ML estimates for known or invented materials

Cd (0001)/single-layer WS2 contact by ML-r2SCAN+rVV10 with HSE06 band edges (remark: this method failed a lab check) -> n-SBH 0.32 eV
a-La73Fe14Si13 (at.%) by ML-r²SCAN (remark: a learned potential made the glass; the modulus is about 15% above a fully relaxed glass's) -> modulus of elasticity 32.8 GPa
CScY (space group C2/m), (20-1) surface by ML-r²SCAN -> work function φ 3.65 eV
melt-quenched amorphous Ge24As12Sb8Se56 (at.%) by ML-r2SCAN+D3 (remark: a learned potential made the glass) -> energy of formation (E_form) -0.13 eV per atom
AsHf2La6O (space group Fm-3m) by ML-r²SCAN -> free-carrier plasma frequency 3.47 eV
BaS5Zn4 (space group I-4), (100) surface by ML-r²SCAN -> surface energy 0.46 J/m^2
Br6HgZn2 (space group C2/c) by ML-r2SCAN+rVV10 -> effective mass of holes 2.24 m_0
Br4ClLiSn2 (space group C2/m) by ML-r2SCAN+rVV10 -> estimated band gap 2.63 eV
F dissolved in Mo at 900 K by ML-r²SCAN -> grain boundary segregation free energy -2.62 eV
Be3CdS3Te (space group P42/nmc) by ML-r2SCAN+rVV10 -> ΔHf -0.89 eV per atom
Ag3F2O (space group Immm) by ML-r²SCAN -> electron-phonon resistivity at 300 K 80 μΩ-cm
amorphous Zn67Sn24Ga9 oxide by ML-r2SCAN+rVV10 (remark: a learned potential made the glass) -> modulus of elasticity 106 GPa
Er2ZnNi7O12 (space group C2/m), (10-1) surface by ML-r2SCAN+U+rVV10 -> surface energy 1.41 J/m^2
Cs3Nb2O8Sc (space group P-3m1) by ML-r²SCAN -> effective mass of holes 4.7 m_0
LaMgAg4V2 (space group R-3m) by ML-r²SCAN -> free-carrier plasma frequency 2.68 eV
Al (110)/single-layer WSSe (Se side down) contact by ML-r2SCAN+rVV10 -> work of separation without relaxation 0.48 J/m^2
Sb (01-12)/single-layer GeS contact by ML-r2SCAN+rVV10 -> work of separation without relaxation 0.40 J/m^2
InRbS4Y2 (space group P-6m2) by ML-r²SCAN -> electron effective mass 0.80 m_0
Ba2Nb2O7 (space group Cmc21), tin atom occupying a niobium lattice site (Sn(Nb)), in the growth that favours it most by ML-r2SCAN with HSE06 band edges (remark: further charges may be stable) -> defect formation energy at mid-gap 0.19 eV
Ba2O10P2Te (space group Pbca), Ba(i) migration, ion charge: 2, path: the easiest by ML-r2SCAN on a learned potential's paths -> activation energy for migration 1.05 eV
In0.5Al0.3125Ga0.1875As/In0.125Al0.625Ga0.25As0.4375Sb0.5625 on GaAs0.75Sb0.25(001) by ML-HSE06 + SOC (remark: this method failed a lab check) -> band offset VBM(In0.5Al0.3125Ga0.1875As) − VBM(In0.125Al0.625Ga0.25As0.4375Sb0.5625) -0.49 eV
S4SrY2 (space group Cmcm), fluorine atom occupying a sulfur lattice site (F(S)) by ML-r2SCAN+rVV10 with HSE06 band edges (remark: further charges may be stable) -> (0/-) thermodynamic transition level above the valence band edge 2.68 eV
Bi2Hf2S7 (space group P21/c) by ML-r²SCAN -> ΔHf -1.12 eV per atom
melt-quenched amorphous (Ta2O5)0.408(WO3)0.31(GeO2)0.282 by ML-r²SCAN (remark: a learned potential made the glass) -> static dielectric constant ε0 13.7
NaClO4 (space group Cmcm), neutral O vacancy, O-rich by ML-r²SCAN -> E_form 1.24 eV
Na2CuAsS3 (space group P21/c) by ML-r²SCAN -> effective mass of holes 2.18 m_0
FeZrRu (space group I4/m) by ML-r²SCAN -> free-carrier plasma frequency 3.36 eV
Pd2Ga on AlGaN2 (0001) by ML-r2SCAN with HSE06 band edges (remark: this method failed a lab check) -> n-SBH 1.84 eV
Ba5In2MgP6 (space group R-3c) by ML-r2SCAN+rVV10 -> ΔHf -1.08 eV per atom
Ga4O8Sn (space group C2/m) by ML-HSE06 -> high-frequency relative permittivity 3.47
amorphous SiO2–HfO2 dielectric stack whose Ba–Zr–O interlayer contains 10.9×10¹⁴ cations per square centimetre (50% Ba and 50% Zr) by ML-r²SCAN (remark: a learned potential made the glass; this method failed a lab check; the HfO2 is largely crystalline) -> ΔVT -0.860 V
Mn3Ca in contact with amorphous SiO2 by ML-r²SCAN (remark: a learned potential made the glass; this method failed a lab check) -> WF_eff 3.00 eV